| crystal | space group | theory | mean electron mass [m_e] |
|---|---|---|---|
| Cs2ThU3O12 | No. 166 | ML-r2SCAN, without spin-orbit coupling, over all directions | 19.2 |